Rough figures, taken from calculations and perturbed at random

Q: What does approximate HSE06 give for Ti on In's site next to a vacancy of O in bixbyite In2O3 (Ia-3)?
A: The E_CBM - E(3+/+) is 0.04 eV.

Q: What does approximate HSE06 give for the C-O pair (C_N–O_i) in beta-Si3N4 (remark: the host may rearrange around C_N–O_i(-3))?
A: The E_CBM - E(-/3-) is 1.29 eV.